Estimated by a model fitted to DFT

We ran ML-predicted DFT-HSE06 on a nearest-neighbor Na<sub>i</sub>–Ta<sub>Ga</sub> pair in zinc blende GaP (remark: shallow levels aren't counted) and found that its double donor level (+2/+1) above E<sub>v</sub> is 0.86 eV.
When a nearest-neighbor Sn<sub>Ti</sub>–Ag<sub>Sr</sub> pair in tetragonal SrTiO<sub>3</sub> (No. 140) is calculated with ML-DFT-HSE06 (remark: shallow levels aren't counted), the donor level (+1/0) above E<sub>v</sub> is 0.48 eV.
When Sr on Ce's site next to W on Ce's site in ceria (CeO2) (Fm-3m) is calculated with surrogate DFT-HSE06 (remark: shallow levels aren't counted), the double acceptor level (-1/-2) above E<sub>v</sub> is 3.32 eV.
When a nearest-neighbor H<sub>i</sub>–Be<sub>i</sub> pair in monoclinic HfO<sub>2</sub> (No. 14) is calculated with ML-DFT-HSE06 (remark: shallow levels aren't counted), the transition level (+3/+1) above E<sub>v</sub> is 3.16 eV.